Machine-learning estimates, not calculations

According to ML-estimated r2SCAN+rVV10, BAs(110) [F-43m] with a KH(100) [Fm-3m] overlayer has a work of separation per unit area of 0.38 J/m2.
At the ML-estimated r2SCAN+rVV10 level, P4/mbm YB4(001) on P213 PdGa(110) shows a work of separation per unit area of 2.96 J/m2.
At the ML-estimated r2SCAN+rVV10 level, Rh2O3(100) [Pbcn] with a Nb5Si3(101) [I4/mcm] overlayer (remark: this method failed a lab check: work of separation) shows a work of separation per unit area of 3.93 J/m2.
At the ML-estimated r2SCAN+rVV10 level, GdTaO4(001) [P2/c] with a TiO2(112) [I41/amd] overlayer shows a work of separation per unit area of 2.03 J/m2.
At the ML-estimated r2SCAN+rVV10 level, TlAsS2(001) [P21/c] with a CoPt(001) [P4/mmm] overlayer (remark: this method failed a lab check: work of separation) shows a work of separation per unit area of 2.37 J/m2.
According to ML-estimated r2SCAN+rVV10, the interface between Os(0001) and CaTiO3(100) (orthorhombic perovskite type) (remark: this method failed a lab check: a work of adhesion's change between two substrates) has an interface separation energy of 1.34 J/m2.
At the ML-estimated r2SCAN+rVV10 level, SnO2(100) [P42/mnm] with a TiSi2(010) [Cmcm] overlayer (remark: this method failed a lab check: work of separation) shows a work of separation per unit area of 2.83 J/m2.
According to ML-estimated r2SCAN+rVV10, Pm(0001) [P63/mmc] with a Mo3B2(110) [P4/mbm] overlayer has a work of separation per unit area of 3.69 J/m2.
According to ML-estimated r2SCAN+rVV10, the interface between TiAl(101) and Ta-terminated TaN(10−12) (tungsten carbide structure) (remark: this method has passed no lab check, and failed one on pairs that react) has an interface separation energy of 3.56 J/m2.
According to ML-estimated r2SCAN+rVV10, Fm-3m CrN(100) on P-42m AgIn5Se8(001) has a work of separation per unit area of 0.76 J/m2.
According to ML-estimated r2SCAN+rVV10, ZrS3(001) [P21/m] with a PrAlO3(11-20) [R-3c] overlayer has a work of separation per unit area of 0.53 J/m2.
At the ML-estimated r2SCAN+rVV10 level, PaAs(100) [Fm-3m] with a CuSe2(101) [Pnnm] overlayer shows a work of separation per unit area of 2.38 J/m2.